These notes report only estimates from a machine-learned model of what the named methods would give, not calculations or measurements. Some random noise has been added.

As for a layer of niobium (110) on a substrate of Ti-terminated pentatitanium trisilicide (0001) with a sheet density of 5.6e14 hydrogen atoms per cm² sandwiched between them (remark: this method has passed no lab check, and failed one on pairs that react), the relaxed film-substrate work of separation with ML-estimated r2SCAN+rVV10 comes out at 3.2 J/m².
The interface segregation energy that ML-estimated r2SCAN assigns to indium on silicon (111) with one selenium atom in place of a host Si atom at the interface (remark: an idealized interface) is -1.98 eV.
The ML-estimated HSE06 functional places the interstitial binding energy (relative to the existing neutral cluster and a distant neutral interstitial, positive if bound) for an interstitial molybdenum atom attached to the vacancy-dopant cluster Ga2V in diamond cubic Si (#227) at about 2.4 eV.
In the case of the titanium nitride (001)/tantalum disilicide (10-11) interface with a sheet density of 9.0e14 oxygen atoms per cm² (remark: not checked against measurements), the relaxed work of separation from ML-estimated r2SCAN is 1.07 J/m².
The pair binding energy (neutral charge states, negative if unbound) that ML-estimated HSE06 assigns to an adsorbed chromium atom as a nearest neighbour of zinc substituting for Te in 1L-MoTe2 is 0.7 eV.
What does ML-estimated HSE06 give for the trap binding energy (last interstitial only, all species neutral, positive if trapped) of the zirconium interstitial trapped by a monovacancy with one C substituted in its first shell in diamond-cubic Ge (Fd-3m)? 4.8 eV.
Density functional theory with ML-estimated HSE06 puts the E_bind (neutral pair from neutral constituents, isolated defects minus complex) for Mo on C's site next to N on C's site in C (Fd-3m) at about 4.7 eV.
For reference, the ML-estimated HSE06 binding energy Eb for neutral pair from neutral constituents (isolated defects minus complex) for the Zr_Ge–Pd_i pair in zinc-blende Si0.5Ge0.5 (ordered alloy) is 2.5 eV.
Q: What is the ML-estimated HSE06 E$_{bind}$ (neutral defects, positive means attraction) for an Au–vacancy defect pair (Au$_\text{Si}$–Va$_\text{Si}$) in 4H-SiC (P6$_3$mc)? A: 0.9 eV.
The Eb (positive = bound) for neutral pair from neutral constituents that ML-estimated HSE06 assigns to a Mn atom occupying a Si lattice site paired with interstitial Pd (Mn_Si–Pd_i) in zincblende SiGe (an ordered alloy) is 1.9 eV.
When a F–C defect pair (F$_{O}$–C$_{i}$) in α-quartz GeO$_2$ is treated with ML-estimated HSE06, the binding energy (positive if they attract) (between neutral defects) is about 2.2 eV.
Going by ML-estimated r2SCAN+rVV10, the relaxed separation work for the zinc (0001)/tantalum monoboride (111) interface with 0.50 ML of carbon (remark: this method has passed no lab check, and failed one on pairs that react) should be 1.2 J/m².
Estimated binding energy (neutral pair from neutral constituents, positive if bound) for the Sc_Zr-Sc_i associate in zircon (ZrSiO4) (ML-estimated HSE06): 6.41 eV.
For the pair binding energy (positive if bound) for neutral defects for the C-Li pair (C_N–Li_i) in wurtzite AlN, the ML-estimated HSE06 value is 4.4 eV.
Going by ML-estimated r2SCAN, the separation energy per unit area (after relaxation, impurity kept on the side that minimizes the energy) for tantalum disilicide (11-21) coated with CuAu (101), with 10.4 atoms/nm² of fluorine at the boundary (remark: not checked against measurements) should be 0.3 J/m².
The binding energy (positive if they attract) (between neutral defects) obtained with ML-estimated HSE06 for a pair made of sulfur on a lattice site and carbon at an interstitial site (S_Si–Cᵢ) in Si-I is about 1.75 eV.
